# ML estimates for known or invented materials (not calculations)

When double half-Heusler Ti2Ni2InSb is calculated with ML-r²SCAN, the largest thickness coupling k2 is 1.08 %.